| compound | space group | method | permittivity at 633 nm (ε1) |
|---|---|---|---|
| MgIn4Sb2 | Cmmm | ML-r2SCAN+rVV10 | -16.6 |